crystal; space group; case; method; remark; ionisation energy [eV]
AgTlS; Pnma, #62; (100) slab, from the bulk band edges; ML-HSE06; -; 4.21
NSe; P2₁/c, #14; (100) slab, from the bulk band edges; ML-r²SCAN+rVV10; -; 5.89
AgLaBaS₃; Cmcm, #63; (130) slab, from the bulk band edges; ML-r²SCAN+rVV10; -; 4.54
BaY2O4; Pnma; (001) surface, from the bulk band edges; ML-HSE06; -; 5.83
ordered K₀.₅Na₀.₅Sn₀.₅Si₁.₅As₃; C2/c, #15; (010) slab, from the bulk band edges; ML-r²SCAN; -; 4.48
Cs7GeAs7S15; R3c; (01-12) surface, from the bulk band edges; ML-HSE06; -; 4.95
ScZnCsS₃; R3m, #160; (101̄1) slab, from the bulk band edges; ML-r²SCAN; -; 4.69
Ti₂GaKO₆; Cmcm, #63; (100) slab, from the bulk band edges; ML-HSE06; -; 5.93
Ba₂CaB₂Se₆; C2/m, #12; (001) slab, from the bulk band edges; ML-r²SCAN; -; 4.88
Cu₃As₂O₈; P1̄, #2; (100) slab, from the bulk band edges; ML-HSE06; -; 8.05
S2O5; P21/c; (100) surface, from the bulk band edges; ML-HSE06; -; 9.35
NdCsO₂; R3̄m, #166; (011̄2) slab, from the bulk band edges; ML-r²SCAN+rVV10; 4f levels left out; 3.38
Hg₂Sn₃Mg₉O₁₇; Cmmm, #65; (111) slab, from the bulk band edges; ML-r²SCAN; -; 5.48
HfH2Se; R3m; (11-20) surface, from the bulk band edges; ML-HSE06; -; 4.99
Rb₃AsSe₄; Pnma, #62; (010) slab, from the bulk band edges; ML-r²SCAN+rVV10; -; 4.04
BaLi2Nb2Al2As4O20; C2; (42-1) surface, from the bulk band edges; ML-HSE06; -; 8.79